# ML estimates for known or invented materials (not simulated directly)

ML-r²SCAN run on SrY4Al4TiO15 in Cmmm, #65 finished: static dielectric constant = 29.4
ML-r2SCAN+U and HSE06 run on Zn2Mo13O18 in P-1, #2 finished: static dielectric constant = 15.7
ML-r2SCANh run on Gd2SiO5 in Cmc21 finished: static dielectric constant = 12.9
ML-r²SCAN run on Pb2BiIn3S8 in C2/m, #12 finished: static dielectric constant = 54.6
ML-r2SCANh run on ScInCuSnN4 in P2_12_12_1, #19 finished: static dielectric constant = 15.8
ML-r²SCAN run on Ca4Ga2As2S3 in R-3m, #166 finished: static dielectric constant = 13.9
ML-r2SCAN and r2SCAN+rVV10 run on NaGa3Te5 in R32, #155 finished: static dielectric constant = 12.1
ML-r2SCANh run on Ag2SbAsO4 in P-1, #2 finished: static dielectric constant = 10.8
ML-r2SCAN+U and HSE06 run on NaFe(SO4)2 in R3, #146 finished: static dielectric constant = 8.8
ML-r2SCAN+U and HSE06 run on Li6Ho8GaClF32 in P2_1/m, #11 finished: static dielectric constant = 8.6
ML-r2SCAN and HSE06 run on LaYGa2O6 in I4_1/a, #88 finished: static dielectric constant = 17.2
ML-r²SCAN run on Ca2SnO4 in P2_1/c, #14 finished: static dielectric constant = 15.3
ML-r2SCAN and r2SCAN+rVV10 run on Ag3TaSe2O2 in Cmm2, #35 finished: static dielectric constant = 7.6
ML-r2SCAN and r2SCAN+rVV10 run on GeS in Pmn2_1, #31 finished: static dielectric constant = 18.2
ML-HSE06+D3 run on Ag2GeS3 in Imm2, #44 finished: static dielectric constant = 10.0
ML-r2SCAN and HSE06 run on K2Cu2US4 in C2/m finished: static dielectric constant = 10.5
ML-HSE run on GdGaSi3O9 in P-3, #147 finished: static dielectric constant = 9.0
ML-r2SCAN and r2SCAN+rVV10 run on MgIn2SeO3 in P1, #1 finished: static dielectric constant = 10.4
ML-r²SCAN run on BaBiO(VO4) in P-1 finished: static dielectric constant = 13.1
ML-r2SCANh run on SrNbO2N in P3_1, #144 finished: static dielectric constant = 42.5
ML-r2SCANh run on FrUO3F in Imma, #74 finished: static dielectric constant = 10.5
ML-r2SCAN+U and HSE06 run on RbMnF4·2H2O in C2/c finished: static dielectric constant = 5.54
ML-r2SCAN and HSE06 run on Sr3Sc2Ru2S6O5 in P1, #1 finished: static dielectric constant = 19.8
ML-r2SCAN and HSE06 run on Y3AlVS7 in P63 finished: static dielectric constant = 13.9